Machine-learning estimates, not calculations

Within surrogate r²SCAN+rVV10, Pa-3 CuS<sub>2</sub>(100) on top of Fm-3m ScSb(100) is found to have an interfacial work of separation of 1.1 J m-2.
an Os(0001)/anatase-type TiO<sub>2</sub>(001) stack was studied in surrogate r²SCAN+rVV10 (remark: this method failed a lab check: a work of adhesion's change between two substrates), where its interfacial work of separation equals 1.6 J m-2.
Within surrogate r²SCAN+rVV10, Fm-3m CoSi2(110) on Imm2 Cu2SnTe3(121) is found to have an interfacial work of separation of 1.4 J m-2.
Within surrogate r²SCAN+rVV10, R-3 Ba2BiSbO6(11-20) on I4/m Ba2CaWO6(112) is found to have an interfacial work of separation of 2.3 J m-2.
Within surrogate r²SCAN+rVV10, Fm-3m Co<sub>2</sub>MnGe(100) on top of I4/mmm MoSi<sub>2</sub>(001) is found to have an interfacial work of separation of 4.5 J m-2.
Cmce CoGe2(110) on P6/mmm TaB2(0001) was studied in surrogate r²SCAN+rVV10, where its interfacial work of separation equals 4.5 J m-2.
Within surrogate r²SCAN+rVV10, P6<sub>3</sub>/mmc Ru<sub>2</sub>B<sub>3</sub>(10-12) on top of P4/mmm CuAu(101) is found to have an interfacial work of separation of 3.3 J m-2.
Within surrogate r²SCAN+rVV10, Pnma TiSi(110) on top of Fddd TiGe<sub>2</sub>(111) is found to have an interfacial work of separation of 2.6 J m-2.
R-3m Y<sub>2</sub>C(0001) on top of Pm-3m MgPd(111) was studied in surrogate r²SCAN+rVV10, where its interfacial work of separation equals 2.7 J m-2.
P6<sub>3</sub>/mmc Pm(0001) on top of Fm-3m SrCl<sub>2</sub>(111) was studied in surrogate r²SCAN+rVV10 (remark: this method failed a lab check: work of separation), where its interfacial work of separation equals 0.5 J m-2.
Within surrogate r²SCAN+rVV10, Fm-3m ScS(100) on top of Pa-3 PdAs<sub>2</sub>(100) is found to have an interfacial work of separation of 1.6 J m-2.
Within surrogate r²SCAN+rVV10, P4/mmm TaRu(101) on top of C2/m TaSb<sub>2</sub>(001) is found to have an interfacial work of separation of 3.8 J m-2.
Within surrogate r²SCAN+rVV10, P21/m ZrS3(001) on Ia-3 Tm2O3(110) is found to have an interfacial work of separation of 0.5 J m-2.
F-43m BN(110) on top of Pbca ZnSb(010) was studied in surrogate r²SCAN+rVV10, where its interfacial work of separation equals 0.4 J m-2.
Im-3m Nb(110) on top of P6<sub>3</sub>/mmc Mg(0001) was studied in surrogate r²SCAN+rVV10, where its interfacial work of separation equals 2.6 J m-2.
Within surrogate r²SCAN+rVV10, I4/mmm Ba2ZnN2(101) on I4/mcm BaTe2(112) is found to have an interfacial work of separation of 0.9 J m-2.